Learned estimates of DFT results for possibly hypothetical materials

Within ML-r2SCAN+rVV10, cubic YRh2(110) with a monoclinic Cu6Sn5(001) overlayer (remark: this method failed a lab check) is found to have a W_sep of 3.22 J m⁻².
Mn2PbO6 (space group C2/m) was studied in ML-DFT-HSE06, where its predicted energy gap equals 2.27 eV.
monoclinic Cs2Ba2Na2Cd6In2S13 (space group Cc, monoclinic) was studied in ML-r2SCAN and r2SCAN+rVV10, where its static dielectric constant equals 10.8.
Within ML-HSE06 + SOC, the GaSb/AlAs1−xSbx (x = 0.8125) heterojunction, coherently strained to (001)-oriented In0.625Al0.375As (remark: this method failed a lab check) is found to have an E_c(AlAs0.1875Sb0.8125) - E_c(GaSb) of 0.01 eV.
amorphous Si0.69B0.14Mg0.09Y0.08O1.31N0.33 was studied in ML-r2SCAN+rVV10 (remark: a learned potential made the glass), where its density equals 2.71 g/cm3.
the orthorhombic Cu3Si2(150) surface (space group Cmcm, orthorhombic) was studied in ML-r2SCAN+rVV10, where its surface energy σ equals 1.17 J m⁻².
a bilayer of As2SO6 was studied in ML-r2SCAN+rVV10 (remark: this method failed a lab check), where its work of separation W_sep equals 0.315 J m⁻².
triclinic Sr2YMg6Pt14 (space group P1, triclinic) was studied in ML-DFT-r2SCAN, where its predicted energy gap equals 0.00 eV.
Within ML-r2SCAN+rVV10 with HSE06 band edges, Os(0001)/BaF2(111) is found to have an n-type SBH of 3.66 eV.
amorphous Ge49As22Te29 (at.%) was studied in ML-r2SCAN+rVV10 (remark: a learned potential made the glass), where its formation energy per atom equals 0.10 eV per atom.
Within ML-HSE06 + SOC, GaAs0.9375P0.0625/AlAs0.0625P0.75Sb0.1875 on GaAs(001) (remark: this method failed a lab check) is found to have an E_v(GaAs0.9375P0.0625) - E_v(AlAs0.0625P0.75Sb0.1875) of 0.43 eV.
Within ML-DFT-r2SCAN, amorphous SiO2/HfO2 with a mixed-oxide dipole layer (75% Pm, 25% Ga) (remark: a learned potential made the glass; this method failed a lab check; the HfO2 is largely crystalline) is found to have a Vth change of -0.436 V.